interface between Os(0001) and SrSnO3(001)
functional: ML-r2SCAN+rVV10 with HSE06 band edges
electron barrier: 0.41 eV

interface between CuPd(110) and BeO(10−10)
functional: ML-r2SCAN+rVV10 with HSE06 band edges
electron barrier: 5.64 eV

interface between Tl(0001) and Zr-terminated CaZrO3(010)
functional: ML-r2SCAN+rVV10 with HSE06 band edges
electron barrier: 1.99 eV

Ni(111) on ZnWO4(010) (wolframite structure)
functional: ML-r2SCAN+rVV10 with HSE06 band edges
electron barrier: 0.63 eV

interface between Rh(001) and Sb2O3(100)
functional: ML-r2SCAN+rVV10 with HSE06 band edges
electron barrier: 1.60 eV

interface between Pt(001) and NaTaO3(001)
functional: ML-r2SCAN+rVV10 with HSE06 band edges
electron barrier: 0.96 eV

interface between Al(001) and BaF2(110)
functional: ML-r2SCAN+rVV10 with HSE06 band edges
electron barrier: 2.78 eV

interface between Ru(0001) and rutile-structured TiO2(100)
functional: ML-r2SCAN+rVV10 with HSE06 band edges
electron barrier: 0.50 eV

interface between Zn(0001) and MgF2(110)
functional: ML-r2SCAN+rVV10 with HSE06 band edges
electron barrier: 2.41 eV

interface between Ti(0001) and baddeleyite-structured ZrO2(−111)
functional: ML-r2SCAN+rVV10 with HSE06 band edges
electron barrier: 1.03 eV

interface between Pt3Sn(111) and Y2SiO5(001)
functional: ML-r2SCAN+rVV10 with HSE06 band edges
electron barrier: 3.88 eV

interface between Cu(001) and rutile-structured TiO2(110)
functional: ML-r2SCAN+rVV10 with HSE06 band edges
electron barrier: 0.46 eV

interface between Ir(001) and ZnTiO3(10−14)
functional: ML-r2SCAN+rVV10 with HSE06 band edges
electron barrier: 1.84 eV

interface between Pt3Sn(111) and LaScO3(001)
functional: ML-r2SCAN+rVV10 with HSE06 band edges
electron barrier: 3.07 eV

interface between Ir(111) and BeO(11−20)
functional: ML-r2SCAN+rVV10 with HSE06 band edges
electron barrier: 5.76 eV

interface between Ga(010) and Sr-terminated SrHfO3(101)
functional: ML-r2SCAN+rVV10 with HSE06 band edges
electron barrier: 2.05 eV